Surrogate-model predictions

Cu2GeTe3 (010)/cubic NbN (100) by estimated r2SCAN+rVV10 => separation work 0.89 J/m2
LaPt2 (111)/CaAg (001) by estimated r2SCAN+rVV10 => separation work 1.86 J/m2
P63mc MoN(10-11) on P6/mmm LaZn5(10-10) by estimated r2SCAN+rVV10 => separation work 2.78 J/m2
I4mm Pb2ZrTiO6(110) [perovskite (100)] on Pnma CsPbBr3(010) by estimated r2SCAN+rVV10 => separation work 0.94 J/m2
YB12 (111)/Hf2Ge (112) by estimated r2SCAN+rVV10 => separation work 5.11 J/m2
cubic CsPbBr3 (100)/SnSe (010) [Cmcm] by estimated r2SCAN+rVV10 => separation work 0.38 J/m2
AgScO2 (0001)/BaTiSi3O9 (0001) by estimated r2SCAN+rVV10 => separation work 1.36 J/m2
ScRh3 (100)/NaBr (100) by estimated r2SCAN+rVV10 (remark: this method failed a lab check: work of separation) => separation work 0.56 J/m2
Fm-3m Cu(100) on Pm-3m Cu3Au(110) by estimated r2SCAN+rVV10 => separation work 3.46 J/m2
trigonal La2O3 (0001)/Ho2O2Se (0001) by estimated r2SCAN+rVV10 => separation work 1.99 J/m2
Cd (0001)/SnF3 (111) by estimated r2SCAN+rVV10 (remark: this method failed a lab check: work of separation) => separation work 0.39 J/m2
Mg (0001)/MoSi2 (110) interface by estimated r2SCAN+rVV10 (remark: this method has passed no lab check, and failed one on pairs that react) => ideal work of separation (W_sep) 1.96 J/m2
Fm-3m NbN(100) on P4/nmm ZrS(001) by estimated r2SCAN+rVV10 => separation work 1.19 J/m2
CuTe (001)/cubic ZnS (111)A by estimated r2SCAN+rVV10 (remark: this method failed a lab check: work of separation) => separation work 0.28 J/m2
Th (110)/ZrPtGe (001) by estimated r2SCAN+rVV10 => separation work 3.98 J/m2
ThCu2P2 (0001)/LaCuOS (001) by estimated r2SCAN+rVV10 => separation work 1.39 J/m2